These notes report only estimates from a machine-learned model of what the named methods would give, not calculations or measurements. Some random noise has been added.

Within ML-DFT (r2SCAN), the relaxed film-substrate work of separation for Ir(111) bonded to Pt-terminated PtCoO2(0001) with 8.3 H atoms per square nanometre in between (remark: not checked against measurements) comes to about 2.55 J m⁻².
Note that the ML-hybrid DFT (HSE06) binding energy (positive if they attract) (between neutral defects) for a pair made of arsenic replacing germanium and the fluorine interstitial (As(Ge)–Fᵢ) in zinc-blende SiGe (long-range-ordered alloy) is 1.7 eV.
For Ni(111) in contact with PtCoO2(01-12) across an interface containing 7.2 atoms of Cl per square nanometre (remark: this method has passed no lab check, and failed one on pairs that react), the ML-r2SCAN+rVV10 relaxed film-substrate work of separation is 0.7 J m⁻².
The ML-hybrid DFT (HSE06) complex binding energy (neutral pair from neutral constituents, isolated defects minus complex) for gallium-site cobalt complexed with a vacancy on the indium sublattice in IGZO (InGaZnO$_4$) (P2/m, No. 10, ordered alloy phase) is 0.49 eV.
If you need the segregation energy (best interface site versus semiconductor bulk, negative values favour pile-up) for N at a site normally held by Si at the boundary between Si(001) and a film of a-In0.8Nb0.2O1.7 (remark: an idealized interface; a learned potential made the glass), ML-DFT (r2SCAN) gives -2.1 eV.
ML-DFT (r2SCAN) best-site segregation energy for an interstitial Sc atom in the interfacial region of WSi2 (MoSi2 type)/SiGe(110) (remark: an idealized interface): -2.2 eV.
For a system consisting of a vanadium interstitial defect next to an Ag interstitial defect in α-Ge, the ML-hybrid DFT (HSE06) Eb for neutral pair from neutral constituents (positive = bound) is 0.8 eV.
With the ML-r2SCAN+rVV10 functional, the work of adhesion (energy per area to part the interface into relaxed surfaces, leaving the impurity where the energy is lower) for ReO3(110) covered first with 1.3e15 atoms/cm² of Cl and then with Pt(111) (remark: this method has passed no lab check, and failed one on pairs that react) works out to 0.88 J m⁻².
ML-DFT (r2SCAN) | interstitial Fe at the interface of Si(110) with an overlayer of Sr (remark: an idealized interface) | segregation energy (negative when the best interface site is more stable than a site inside the semiconductor) | -1.54 eV
For Sb occupying one Si site at the La5Si3/Si(001) interface (remark: an idealized interface), ML-DFT (r2SCAN) gives the interfacial segregation energy (energy at the preferred interface site, taking the semiconductor interior as zero) as -1.5 eV.
For a vacancy whose nearest neighbours include one Al in α-germanium with the F interstitial attached (remark: all defects neutral), we find the ML-hybrid DFT (HSE06) binding energy of the added interstitial to be 1.9 eV.
For the Mo interstitial at the interface between YSi (CrB type) and SiGe(001) (remark: an idealized interface), we find the ML-DFT (r2SCAN) best-site segregation energy (interface minus semiconductor interior) to be -2.83 eV.
Using ML-hybrid DFT (HSE06), we find that the E_b for neutral defects (> 0 is attractive) for the Zn-Ni pair (Zn_i–Ni_i) in Ge is 0.76 eV.
Density functional theory with ML-hybrid DFT (HSE06) puts the interstitial trapping energy for Si-I containing a single S interstitial attached to the vacancy-centred SnV cluster (remark: all defects neutral) at 4.4 eV.
For the W–La complex (W_i–La_Ge) in α-germanium, we find the ML-hybrid DFT (HSE06) binding energy (positive if they attract) (between neutral defects) to be 2.0 eV.
